Learned estimates of DFT results (not simulated directly).

According to ML-r²SCAN+rVV10, a film of LaMg$_{2}$(111) [Fd$\bar{3}$m] on NbP(001) [I4$_{1}$md] (remark: this method failed a lab check) has a work of separation of 3.00 J/m². At the ML-HSE06 with spin-orbit coupling where it matters, averaged at 300 K, over all directions level, Rb$_{2}$Si$_{2}$Te$_{6}$ (Immm) shows a mean hole mass in HSE06 of 0.59 mₑ. According to ML-DFT (r2SCAN), Na$_{2}$Mg$_{5}$Al$_{4}$GeAsP$_{8}$ (P$\bar{1}$) (at a temperature of 300 K) has an isotopically pure lattice thermal conductivity of 2.22 W/(m K). According to ML-DFT (r2SCAN), amorphous La$_{2}$O$_{3}$-SiO$_{2}$-Al$_{2}$O$_{3}$ (molar ratio 30.2:56.1:13.7) (remark: a learned potential made the glass) has a formation energy of -3.35 eV/atom. According to ML-r²SCAN with HSE06 band edges, the point defect Ag$_{\mathrm{Ta}}$ in ScTaO$_{4}$ (P2/c) (growth conditions most conducive to defect formation) (remark: further charges may be stable) has a formation energy with Fermi level in mid gap of 2.85 eV. According to ML-r²SCAN+rVV10, amorphous S$_{40}$Ge$_{35}$Ag$_{25}$ (remark: a learned potential made the glass) has a Young's modulus of 43.7 GPa. At the ML-r²SCAN with hybrid band edges level, the interface between Nb$_{0.9}$Zr$_{0.1}$O$_{2.45}$ and GaN (remark: a learned potential made the glass; this method failed a lab check) shows an electron barrier of 0.80 eV. According to ML-DFT (r2SCAN), GdRuO$_{4}$F (Cmc2$_{1}$) has a shear modulus of 32.9 GPa. According to ML-DFT (r2SCAN), the Y$_{3}$Sr/SiO$_{2}$ interface (remark: a learned potential made the glass) has a unrelaxed work of separation of 3.30 J/m². According to ML-DFT (r2SCAN), the crystalline IrV/HfO$_{2}$ interface (remark: a learned potential made the glass; this method failed a lab check) has an effective work function of 4.35 eV. At the ML-r²SCAN+rVV10 level, the (100) surface plane of Si$_{12}$H$_{8}$Sn$_{2}$FeN$_{4}$ (Pnnm) (from the bulk band edges) shows an ionization potential of 4.61 eV. According to ML-r²SCAN+rVV10, amorphous In$_{2}$O$_{3}$-ZnO (40.8 mol% In$_{2}$O$_{3}$, balance ZnO) (remark: a learned potential made the glass) has a density of 6.46 g/cm³. At the ML-HSE06 on a learned potential's paths level, Zn migration by the vacancy mechanism in Zn(SbF6)F (Imma) (charge: 2, path: the easiest) shows a migration barrier of 1.13 eV. According to ML-DFT (r2SCAN), the (20$\bar{2}$1) surface plane of Na$_{3}$SnO$_{2}$ (P6$_{3}$/mmc) has a surface energy of 0.42 J/m². According to an ML model of a dielectric-dependent hybrid+SOC, the interface of β-In$_{0.5}$Ga$_{1.5}$O$_{3}$ with β-Al$_{0.75}$Ga$_{1.25}$O$_{3}$ (substrate: β-Al$_{0.75}$Ga$_{1.25}$O$_{3}$(001)) (remark: this method failed a lab check) has a hole barrier from the first layer into the second of 0.27 eV. At the ML-DFT (r2SCAN) level, Hf/F-terminated diamond(111) shows an interface energy of -4.02 J/m².